Surrogate-model predictions for real and hypothetical materials

When the In₀.₆₂₅Al₀.₃₇₅As₀.₄₃₇₅P₀.₅₆₂₅/Ga₀.₁₂₅Al₀.₈₇₅As interface, coherently strained to (001)-oriented GaAs is calculated with ML-HSE06+SOC (remark: this method failed a lab check), the electron barrier from the first layer into the second is 0.02 eV.
When AlAs0.625Sb0.375/GaP on InP(001) is calculated with ML-HSE06+SOC (remark: this method failed a lab check), the electron barrier from the first layer into the second is -0.46 eV.
When the Ga₀.₁₂₅In₀.₈₇₅As/Al₀.₁₈₇₅In₀.₈₁₂₅As interface, coherently strained to (001)-oriented AlSb is calculated with ML-HSE06+SOC (remark: this method failed a lab check), the electron barrier from the first layer into the second is 0.25 eV.
We ran ML-HSE06+SOC on Al0.5625Ga0.4375As0.4375Sb0.5625/In0.4375Al0.4375Ga0.125As0.3125P0.6875 on AlAs(001) (remark: this method failed a lab check) and found that its electron barrier from the first layer into the second is -0.01 eV.
When the Ga₀.₇₅In₀.₂₅Sb/In₀.₅₆₂₅Ga₀.₄₃₇₅P₀.₃₇₅Sb₀.₆₂₅ interface, coherently strained to (001)-oriented AlAs₀.₃₇₅Sb₀.₆₂₅ is calculated with ML-HSE06+SOC (remark: this method failed a lab check), the electron barrier from the first layer into the second is -0.27 eV.
When the In₀.₃₇₅Ga₀.₆₂₅As₀.₀₆₂₅Sb₀.₉₃₇₅/AlSb interface, coherently strained to (110)-oriented GaAs₀.₁₂₅Sb₀.₈₇₅ is calculated with ML-HSE06+SOC (remark: this method failed a lab check), the electron barrier from the first layer into the second is 0.39 eV.
We ran ML-HSE06+SOC on the MgSe/In₀.₇₅Al₀.₂₅As₀.₁₂₅P₀.₈₇₅ interface, coherently strained to (110)-oriented InP (remark: this method failed a lab check) and found that its electron barrier from the first layer into the second is -0.53 eV.
We ran ML-HSE06+SOC on the Zn₀.₈₇₅Cd₀.₁₂₅O/Zn₀.₈₇₅Hg₀.₁₂₅O interface, coherently strained to (101̄0)-oriented In₀.₁₂₅Ga₀.₈₇₅N (remark: this method failed a lab check) and found that its electron barrier from the first layer into the second is -0.14 eV.